# Neural-network predictions for materials that may not exist (not calculations)

- TaPdZn (Imm2): ML-r2SCAN reflectance at 550 nm 57.1 %
- Sc<sub>2</sub>Y (C2/m, #12): ML-r2SCAN reflectance at 550 nm 55.1 %
- Sc<sub>3</sub>Mn<sub>2</sub>Si<sub>7</sub> (R-3m, #166): ML-r2SCAN reflectance at 550 nm 53.0 %
- LaCaPd<sub>4</sub>P<sub>2</sub> (P-6m2, #187): ML-r2SCAN reflectance at 550 nm 40.1 %
- YNiCu2 (Amm2): ML-r2SCAN reflectance at 550 nm 57.9 %
- Y3Ga2Te (P-3m1): ML-r2SCAN+rVV10 reflectance at 550 nm 48.7 %
- Sc<sub>5</sub>Au<sub>3</sub> (P6<sub>3</sub>/mcm, #193): ML-r2SCAN reflectance at 550 nm 54.9 %
- Y<sub>2</sub>Pd<sub>2</sub>GeSb (P-6m2, #187): ML-r2SCAN reflectance at 550 nm 41.7 %
- MoRuAs<sub>4</sub> (P2/m, #10): ML-r2SCAN reflectance at 550 nm 46.4 %
- BaCa<sub>2</sub>Ga<sub>2</sub> (Cmc2<sub>1</sub>, #36): ML-r2SCAN+rVV10 reflectance at 550 nm 51.0 %
- HgCd<sub>2</sub> (I4/mmm, #139): ML-r2SCAN reflectance at 550 nm 78.6 %
- Ca<sub>3</sub>Zr<sub>6</sub>Si<sub>4</sub>N<sub>2</sub> (P-3m1, #164): ML-r2SCAN reflectance at 550 nm 43.9 %
- LaCu3Ge (I4mm): ML-r2SCAN reflectance at 550 nm 53.8 %
- Sc<sub>5</sub>FeAg<sub>4</sub>AsRu<sub>2</sub> (Pmma, #51): ML-r2SCAN reflectance at 550 nm 50.0 %
- Y<sub>3</sub>HfSc<sub>2</sub>N<sub>6</sub> (P4mm, #99): ML-r2SCAN reflectance at 550 nm 17.6 %
- MnNb<sub>3</sub> (Imm2, #44): ML-r2SCAN reflectance at 550 nm 62.5 %
- Sr2CaSiO (P4/mmm): ML-r2SCAN+rVV10 reflectance at 550 nm 35.7 %
- Co<sub>17</sub>P<sub>8</sub> (Fm-3m, #225): ML-r2SCAN+rVV10 reflectance at 550 nm 52.5 %
- Ga2Ni2Sn (C2/c): ML-r2SCAN reflectance at 550 nm 57.7 %
- RuRhPdGa (F-43m, #216): ML-r2SCAN reflectance at 550 nm 63.6 %
- Co<sub>3</sub>Ru<sub>2</sub> (I4/mmm, #139): ML-r2SCAN reflectance at 550 nm 66.3 %
- Lu5TiPt6 (Amm2): ML-r2SCAN reflectance at 550 nm 52.9 %
- Ti<sub>6</sub>NbVOs (P4/mmm, #123): ML-r2SCAN reflectance at 550 nm 51.8 %
- Pd<sub>15</sub>GaBi<sub>4</sub> (Pn-3m, #224): ML-r2SCAN reflectance at 550 nm 67.5 %